Learned estimates of DFT results for possibly hypothetical materials (not first-principles results).

With ML-GGA-PBEsol, we obtain for a (010)-oriented surface of orthorhombic La3 Pt1 Sn1 (Pnma) a work function of 2.86 eV.